Estimates, from a fitted model

Columns: ML-estimated C44 [GPa]; ML-estimated melting point T_m [K]; ML-estimated volume per atom [Å³/atom]
B₂Nb₀.₇₀₈V₀.₁₇₇ [P6/mmm], 229, 3100, 8.78
Ta0.07W0.93 [Im-3m], 154, 3500, 15.90
TbDy₃I₁₂, 7.2, 1100, 42.0
Al₈Co, 50.1, 1100, 15.66
RbBe3NiF9, 21.6, 1100, 12.91
Fe0.39Rh0.61, 136, 1800, 13.42
Fe₀.₁₄Ni₀.₈₆, 125, 1600, 11.04
Cd₂Zn₂Hg₃S₇, 18.3, 1200, 23.5
Ni₃Ga₂(SiO₄)₃, 94, 1800, 9.60
LuFe2B2C [I4/mmm], 71, 2000, 10.60
CsCd₀.₈Hg₀.₂F₃, 20.8, 1100, 18.19